Machine-learning estimates, not calculations

Formula  Method  Remark  Work of separation [J/m²]
Pd$_{3}$B(001)/gadolinium orthogallate (001) junction  ML-predicted r2SCAN+rVV10  this method failed a lab check: work of separation  2.18
Pm-3m CoAl(111) on Pnma Cr3C(001)  ML-predicted r2SCAN+rVV10  -  5.37
molybdenum phosphide (0001)/tantalum monoboride (111) junction  ML-predicted r2SCAN+rVV10  -  5.65
F-43m AlP(111)B on P63/m Sr3GaN3(0001)  ML-predicted r2SCAN+rVV10  -  1.41
P4/mmm MnPt(001) on P63/mmc Ti(10-10)  ML-predicted r2SCAN+rVV10  -  4.57
I4/mcm Pt3Ge(211) on C2/m Sc2Si2O7(110)  ML-predicted r2SCAN+rVV10  this method failed a lab check: work of separation  0.84
P63/mmc Nd(0001) on Pm-3m ZrIr3(111)  ML-predicted r2SCAN+rVV10  -  3.63
gold(111)/niobium diarsenide (001) junction  ML-predicted r2SCAN+rVV10  -  2.39
P42/mnm MoO2(100) on P-3m1 BaMg2Bi2(0001)  ML-predicted r2SCAN+rVV10  this method failed a lab check: work of separation  0.95
Sr-terminated strontium stannate (010) (orthorhombic perovskite structure) covered by niobium(110)  ML-predicted r2SCAN+rVV10  this method failed a lab check: a work of adhesion's change between two substrates  1.39
Bi$_{2}$Al$_{4}$O$_{9}$(001)/ruthenium disulfide (100) junction  ML-predicted r2SCAN+rVV10  -  0.65
P63/mmc Sm(0001) on Fm-3m LaTe(100)  ML-predicted r2SCAN+rVV10  -  1.29
Nb$_{3}$S$_{4}$(10$\bar{1}$0)/palladium diantimonide (100) junction  ML-predicted r2SCAN+rVV10  -  1.32
tantalum arsenide (103)/LaMg$_{3}$(110) junction  ML-predicted r2SCAN+rVV10  -  2.18
titanium(0001)/strontium hydride chloride (001) junction  ML-predicted r2SCAN+rVV10  this method failed a lab check: work of separation  0.66
Zr$_{2}$Se(100)/rhombohedral indium monoselenide (0001) junction  ML-predicted r2SCAN+rVV10  this method failed a lab check: work of separation  0.82